Machine-learning estimates, not calculations

{"formula": "4H-SiC", "sg": "P63mc", "case": "vanadium (V, which isn't a vacancy) on Si's site next to vanadium (V, which isn't a vacancy) on Si's site", "xc": "surrogate HSE06", "binding energy Eb (isolated defects minus complex) for (vanadium_Si-vanadium_Si)^× formed from vanadium_Si^× + vanadium_Si^× [eV]": 0.48}